# ML estimates for real and hypothetical materials (not calculations)

ML-r2SCAN+rVV10 with HSE06 band edges run on PrCd(110) on top of trigonal Si3N4(10-10) (remark: this method failed a lab check; 4f levels left out) finished: n-type SBH = 3.63 eV
ML-r2SCAN+rVV10 with HSE06 band edges run on CuTe(001) on top of KCl(100) (remark: this method failed a lab check) finished: n-type SBH = 4.08 eV
ML-r2SCAN+rVV10 with HSE06 band edges run on R-3m Ti5Al2C3(0001) on P-4m2 HgCdTe2(001) [zincblende (100)] (remark: this method failed a lab check) finished: n-type SBH = -0.38 eV
ML-r2SCAN+rVV10 with HSE06 band edges run on Au(111) on top of CsCuO(110) (remark: this method failed a lab check) finished: n-type SBH = 1.57 eV
ML-r2SCAN+rVV10 with HSE06 band edges run on Al(110) on top of ZnSiAs2(100) (remark: this method failed a lab check) finished: n-type SBH = 1.13 eV
ML-r2SCAN+rVV10 with HSE06 band edges run on YB12(110) on top of K2HgO2(001), lattice match 2 (remark: this method failed a lab check) finished: n-type SBH = 1.32 eV
ML-r2SCAN+rVV10 with HSE06 band edges run on I4/mcm Cr5B3(112) on C2/c Y2SiO5(10-1) (remark: this method failed a lab check) finished: n-type SBH = 2.01 eV
ML-r2SCAN+rVV10 with HSE06 band edges run on YB12(100) on top of HfGeO4(001) (remark: this method failed a lab check) finished: n-type SBH = 1.54 eV
ML-r2SCAN+rVV10 with HSE06 band edges run on P-3m1 PtSe2(0001) on P21/m ZrSe3(001), fit 2 (remark: this method failed a lab check) finished: n-type SBH = 0.29 eV
ML-r2SCAN+rVV10 with HSE06 band edges run on Pd(100) on top of MgCN2(01-12), lattice match 2 (remark: this method failed a lab check) finished: n-type SBH = 2.97 eV
ML-r2SCAN+rVV10 with HSE06 band edges run on rock-salt NbN(100) on top of MgS(100) (remark: this method failed a lab check) finished: n-type SBH = 0.93 eV
ML-r2SCAN+rVV10 with HSE06 band edges run on Fm-3m ThN(100) on C2/m Lu2Si2O7(110) (remark: this method failed a lab check) finished: n-type SBH = 1.18 eV
ML-r2SCAN+rVV10 with HSE06 band edges run on Co2Si(100) on top of TiO2(112) (I4_1/amd) (remark: this method failed a lab check) finished: n-type SBH = 0.29 eV
ML-r2SCAN+rVV10 with HSE06 band edges run on Ag3Sn(001) on top of Sm2O2Se(01-11) (remark: this method failed a lab check; 4f levels left out) finished: n-type SBH = 1.37 eV
ML-r2SCAN+rVV10 with HSE06 band edges run on Nb2C(100) on top of MgO(100) (remark: this method failed a lab check) finished: n-type SBH = 2.30 eV
ML-r2SCAN+rVV10 with HSE06 band edges run on Ti4O5(100) on top of MgF2(100) (remark: this method failed a lab check) finished: n-type SBH = 1.86 eV